What's the ML-estimated static dielectric constant of Ca12Zn17O29? It's 13.
GdInP₂'s ML-estimated static dielectric constant is 19.5.
Actually the ML-estimated static dielectric constant of CaNd₀.₇₅Yb₀.₂₅Fe₂O₆.₀₄ is 29.8.
As discussed, the ML-estimated static dielectric constant of Y₀.₈VP₀.₂O₄ is 12.6.